Machine-learning estimates for possibly hypothetical materials (not simulated directly).

Task: estimate the ML-r²SCAN with HSE06's shift result for a-Zr$_{0.55}$P$_{0.38}$Al$_{0.07}$O$_{2.16}$ (remark: a learned potential made the glass; this method failed a lab check).
Answer: predicted Tauc gap 5.52 eV

Q: What does ML-r²SCAN with HSE06's shift give for a-Al$_{0.63}$Ge$_{0.37}$O$_{1.69}$ (remark: a learned potential made the glass; this method failed a lab check)?
A: The predicted Tauc gap is 4.62 eV.

Q: What does ML-r²SCAN with HSE06's shift give for a-Se$_{0.47}$Bi$_{0.24}$S$_{0.22}$Te$_{0.07}$ (remark: a learned potential made the glass; this method failed a lab check)?
A: The predicted Tauc gap is 1.27 eV.

Task: estimate the ML-r²SCAN with HSE06's shift result for amorphous Al61B21Na11Ti7 oxide (remark: a learned potential made the glass; this method failed a lab check).
Answer: predicted Tauc gap 4.43 eV